Surrogate-model predictions

Task: estimate the surrogate r2SCAN+rVV10 result for Fm-3m YH2(111) on Fm-3m Li2O(111) (remark: this method failed a lab check: work of separation).
Answer: work of separation 0.34 J/m²